Values estimated by a neural network for real and hypothetical materials.

* monoclinic Ti2ScNaO6 in P2_1/m: ML-PBE0 static ε_r 19.5
* NbPt2Au in P4/mmm, (001) surface: ML-r²SCAN vacuum work function 4.96 eV
* trigonal Mg2SeS in P3m1, vanadium substitutional on Mg: ML-HSE06 (remark: further charges may be stable) charge-state transition level (0/+) referenced to the VBM 1.90 eV
* Cu (111) on LaScO3 (001): ML-r²SCAN+rVV10 with HSE06 band edges Φ_Bn 2.49 eV
* amorphous In7Sn5Se69Te19: ML-r²SCAN (remark: a learned potential made the glass) ε_s 17.4
* In2SeS2 in Pnma, neutral S vacancy, S-rich: ML-r²SCAN formation enthalpy 1.85 eV
* orthorhombic Au3NiCo7InRb3 in Fmm2: ML-r²SCAN formation enthalpy 0.09 eV/atom
* NiTe2 contact to 1L MoTe2: ML-r²SCAN+rVV10 unrelaxed work of adhesion 0.31 J/m^2
* rhombohedral Cd2TeSe in R3m: ML-HSE06+D3 static ε_r 9.8
* rhombohedral Zn3Co4V in R-3m: ML-r²SCAN formation enthalpy -0.04 eV/atom
* Sb2S2Se in bilayer form: ML-r²SCAN+rVV10 (remark: this method failed a lab check) ideal work of separation 0.297 J/m^2
* α-AlCaBaF7: ML-r²SCAN+rVV10 formation enthalpy -3.92 eV/atom